Machine-learning estimates, not calculations

I4/mmm TiGa3(112) on I-42d ZnSnAs2(100) / ML-predicted r2SCAN+rVV10 (remark: this method failed a lab check: work of separation) / W_sep 1.4 J/m^2
orthorhombic potassium triselenide (110)/antifluorite sodium oxide (111) interface / ML-predicted r2SCAN+rVV10 / W_sep 0.3 J/m^2
F-43m NiMnSb(100) on Fm-3m Ag(111) / ML-predicted r2SCAN+rVV10 / W_sep 2.2 J/m^2
stannite-type Cu2CdSnTe4 (101)/rhombohedral RbTmO2 (10-14) interface / ML-predicted r2SCAN+rVV10 / W_sep 0.6 J/m^2
delafossite PtCoO2 (01-12)/cubic calcium selenide (100) interface / ML-predicted r2SCAN+rVV10 (remark: this method failed a lab check: work of separation) / W_sep 0.9 J/m^2
Pnma TiSi(110) on I4/mmm SrO2(001) / ML-predicted r2SCAN+rVV10 (remark: this method failed a lab check: work of separation) / W_sep 3.6 J/m^2
C2/m Ni3Sn4(100) on P-6m2 WN(10-12) / ML-predicted r2SCAN+rVV10 / W_sep 3.4 J/m^2
hexagonal holmium (10-10)/cubic calcium oxide (100) interface / ML-predicted r2SCAN+rVV10 (remark: this method failed a lab check: work of separation) / W_sep 1.1 J/m^2